Estimated by a model fitted to DFT

{"compound": "rutile titania", "system": "migration of the Br(O)–V(O) pair, q = +1", "method": "ML-r2SCAN", "migration barrier [eV]": 2.21}
{"compound": "hafnon (hafnium orthosilicate)", "system": "B(Hf)–S(O) center", "method": "ML-HSE06", "E_bind for Fermi energy at mid-gap (energy released on pairing) [eV]": 1.89}
{"compound": "alpha-stannous oxide", "system": "Ta(Sn)–Cr(i) center", "method": "surrogate HSE06", "remark": "shallow levels aren't counted", "(2+/+) level relative to the valence band maximum [eV]": 0.29}
{"compound": "rocksalt magnesia", "system": "Ga(Mg)–Se(O) center", "method": "surrogate HSE06", "E_bind for Ga(Mg)^- + Se(O)^0 ⇌ (Ga(Mg)-Se(O))^- (energy released on pairing) [eV]": 0.71}
{"compound": "rhombohedral yttrium oxyfluoride", "system": "Ca hopping between interstitial positions, q = +2", "method": "ML-predicted HSE06", "migration barrier [eV]": 1.84}
{"compound": "rutile SnO2", "space_group": "P42/mnm", "system": "As on O's site next to Y on Sn's site", "method": "ML-predicted HSE06", "E_bind for As(O)^3+ + Y(Sn)^- ⇌ (As(O)-Y(Sn))^2+ (energy released on pairing) [eV]": 1.98}
{"compound": "4H-silicon carbide", "space_group": "P6_3mc, #186", "system": "C(Si)–Cd(Si) center", "method": "estimated HSE06", "E_bind for C(Si)^0 + Cd(Si)^+ ⇌ (C(Si)-Cd(Si))^+ (energy released on pairing) [eV]": 0.59}
{"compound": "alpha-quartz silicon dioxide", "system": "B(Si)–Y(Si) center", "method": "ML-estimated HSE06", "E_bind for neutral pair from neutral constituents (energy released on pairing) [eV]": 1.8}
{"compound": "diamond cubic silicon", "space_group": "Fd-3m, #227", "system": "Pd(Si)–Na(i) center", "method": "ML-estimated HSE06", "E_bind for Pd(Si)^- + Na(i)^+ ⇌ (Pd(Si)-Na(i))^0 (energy released on pairing) [eV]": 0.57}
{"compound": "cubic yttria", "space_group": "Ia-3, #206", "system": "Mg(Y)–Mn(i) center", "method": "ML-predicted HSE06", "E_bind for Mg(Y)^- + Mn(i)^3+ ⇌ (Mg(Y)-Mn(i))^2+ (energy released on pairing) [eV]": 1.81}
{"compound": "wurtzite gallium(III) nitride", "system": "Mn(Ga)–Y(Ga) center", "method": "ML-HSE06", "E_bind for Mn(Ga)^- + Y(Ga)^0 ⇌ (Mn(Ga)-Y(Ga))^- (energy released on pairing) [eV]": 0.08}
{"compound": "β-gallium(III) oxide", "space_group": "C2/m, #12", "system": "Cu(Ga)–Si(O) center", "method": "estimated HSE06", "E_bind for Cu(Ga)^0 + Si(O)^4+ ⇌ (Cu(Ga)-Si(O))^4+ (energy released on pairing) [eV]": 4.25}
{"compound": "2H-tungsten diselenide", "system": "C(Se)–Mo(W) center", "method": "ML-estimated HSE06", "E_bind for C(Se)^2- + Mo(W)^0 ⇌ (C(Se)-Mo(W))^2- (energy released on pairing) [eV]": -0.16}
{"compound": "bixbyite indium(III) oxide", "space_group": "Ia-3, #206", "system": "F(O)–Sc(In) center", "method": "ML-HSE06", "E_bind for F(O)^+ + Sc(In)^0 ⇌ (F(O)-Sc(In))^+ (energy released on pairing) [eV]": 0.12}
{"compound": "corundum (aluminum oxide)", "system": "K(Al)–F(i) center", "method": "ML-HSE06", "E_bind for K(Al)^0 + F(i)^0 ⇌ (K(Al)-F(i))^0 (energy released on pairing) [eV]": 1.68}
{"compound": "m-zirconium dioxide", "system": "Ag(Zr)–Ni(i) center", "method": "ML-estimated HSE06", "remark": "shallow levels aren't counted", "(+/0) level relative to the valence band maximum [eV]": 1.23}
{"compound": "WC-type tantalum mononitride", "system": "migration of the Co(N)–V(N) pair", "method": "surrogate r2SCAN", "migration barrier [eV]": 4.79}
{"compound": "hexagonal La2O3", "space_group": "P-3m1", "system": "interstitial Na next to interstitial O", "method": "ML-HSE06", "remark": "shallow levels aren't counted", "(+/−) level relative to the valence band maximum [eV]": 2}
{"compound": "cubic scandia", "space_group": "Ia-3, #206", "system": "Zn(Sc)–Fe(i) center", "method": "estimated HSE06", "E_bind for neutral pair from neutral constituents (energy released on pairing) [eV]": 3.96}
{"compound": "zincblende zinc(II) selenide", "system": "migration of the Mo(Zn)–V(Zn) pair, q = -3", "method": "ML-predicted r2SCAN", "migration barrier [eV]": 1.48}
{"compound": "α-quartz germania", "system": "vanadium hopping between interstitial positions, q = 0", "method": "ML-r2SCAN", "migration barrier [eV]": 0.68}
{"compound": "IGZO (InGaZnO4)", "space_group": "P2/m, #10", "system": "S(O)–W(In) center, atomically ordered alloy", "method": "surrogate HSE06", "E_bind for S(O)^0 + W(In)^3+ ⇌ (S(O)-W(In))^3+ (energy released on pairing) [eV]": 0.02}
{"compound": "baddeleyite-type hafnia", "system": "Na(Hf)–Sn(Hf) center", "method": "ML-predicted HSE06", "E_bind for Fermi energy at mid-gap (energy released on pairing) [eV]": 0.18}
{"compound": "CdTe", "space_group": "F-43m", "system": "Mn migration by the vacancy mechanism, zinc-blende, on Cd's site, paired with a vacancy of Cd, charge +3", "method": "estimated r2SCAN", "migration barrier [eV]": 1.7}